Estimates for ideal, clean interfaces

Crystal & Method & Remark & Work of separation [J m⁻²] \\
\hline
Hf3Ge(100)/TbHg(100) interface & ML-estimated r2SCAN+rVV10 & - & 3.32 \\
lanthanum hexaboride (111)/platinum diselenide (0001) interface & ML-estimated r2SCAN+rVV10 & - & 0.66 \\
V(110) on W-ended W2B(001) (CuAl2 structure) & ML-estimated r2SCAN+rVV10 & this method has passed no lab check, and failed one on pairs that react & 6.12 \\
lanthanum(001)–monoclinic tungsten trioxide-structured tungsten trioxide (−101) interface & ML-estimated r2SCAN+rVV10 & this method failed a lab check: a work of adhesion's change between two substrates & 2.16 \\
ThNi2(0001)/hafnium dodecaboride (110) interface & ML-estimated r2SCAN+rVV10 & - & 5.07 \\
Ti2AlC(0001)/LiTa3O8(110) interface & ML-estimated r2SCAN+rVV10 & this method failed a lab check: work of separation & 2.49 \\
trinickel diselenide (10-11)/sodium(111) interface & ML-estimated r2SCAN+rVV10 & - & 1.13 \\
cubic tantalum nitride (100)/SnF3(100) interface & ML-estimated r2SCAN+rVV10 & this method failed a lab check: work of separation & 0.93 \\
Co2FeAl(100)/dicalcium germanide (001) interface & ML-estimated r2SCAN+rVV10 & this method failed a lab check: work of separation & 2.39 \\
nickel monosilicide (111)/nickel(110) interface & ML-estimated r2SCAN+rVV10 & - & 4.75 \\
iridium(111)/niobium diantimonide (10-1) interface & ML-estimated r2SCAN+rVV10 & - & 2.69 \\
nickel disilicide (111)/magnesium germanium phosphide (110) interface & ML-estimated r2SCAN+rVV10 & this method failed a lab check: work of separation & 1.28 \\
Zr5Ge3(0001)/cobalt aluminide (100) interface & ML-estimated r2SCAN+rVV10 & - & 4.8 \\
Sr3SiO(100)/potassium auride oxide (110) interface & ML-estimated r2SCAN+rVV10 & - & 1.32 \\
scandium tantalate (110)/strontium oxide (100) interface & ML-estimated r2SCAN+rVV10 & - & 0.97 \\
rhodium(001)–alumina(01−12) (corundum type) interface & ML-estimated r2SCAN+rVV10 & this method failed a lab check: a work of adhesion's change between two substrates & 1.8 \\
Cu3Al(100)/pentamolybdenum trisilicide (110) interface & ML-estimated r2SCAN+rVV10 & - & 3.48 \\
R-3m Ba2NF(01-12) on P63/mmc YCuO2(10-10) & ML-estimated r2SCAN+rVV10 & - & 0.55 \\
vanadium(111)/rubidium hexachlorostannate (111) interface & ML-estimated r2SCAN+rVV10 & this method failed a lab check: work of separation & 2.09 \\
Al3Sc(111)–ruthenium diboride-structured ruthenium diboride (110) interface & ML-estimated r2SCAN+rVV10 & this method has passed no lab check, and failed one on pairs that react & 3.29 \\
aluminum(111)–silica(0001) (quartz type) interface & ML-estimated r2SCAN+rVV10 & this method failed a lab check: a work of adhesion's change between two substrates & 0.25 \\
potassium sulfide (110)/ferroelectric orthorhombic hafnium oxide (100) interface & ML-estimated r2SCAN+rVV10 & - & 0.88 \\
cobalt monosilicide (111)/Ta2GaC(0001) interface & ML-estimated r2SCAN+rVV10 & - & 5.25 \\
cobalt aluminide (110)–Zr-terminated 211 MAX-structured zirconium tin carbide (0001) interface & ML-estimated r2SCAN+rVV10 & this method has passed no lab check, and failed one on pairs that react & 4.22 \\
cobalt disilicide (110)/zirconium monogermanide (001) interface & ML-estimated r2SCAN+rVV10 & - & 2.46 \\
dinickel germanide (100)/tantalum nitride (10-11) [P-62m] interface & ML-estimated r2SCAN+rVV10 & - & 2.7 \\
Pt(111) on Ru-ended RuSi(111) (caesium chloride structure) & ML-estimated r2SCAN+rVV10 & this method has passed no lab check, and failed one on pairs that react & 3.78 \\
P4/mcc TaTe4(100) on Im-3m Fe(110) & ML-estimated r2SCAN+rVV10 & - & 1.6 \\
Pm-3m NdCd(100) on Fm-3m LiCl(100) & ML-estimated r2SCAN+rVV10 & this method failed a lab check: work of separation & 0.51 \\
bismuth ruthenate (110)/ferroelectric orthorhombic hafnium oxide (110) interface & ML-estimated r2SCAN+rVV10 & this method failed a lab check: work of separation & 2.97 \\
ScNi2(111)/Ge4As2Te7(0001) interface & ML-estimated r2SCAN+rVV10 & this method failed a lab check: work of separation & 2.36 \\
PtAl(111)/rhenium(0001) interface & ML-estimated r2SCAN+rVV10 & - & 3.71 \\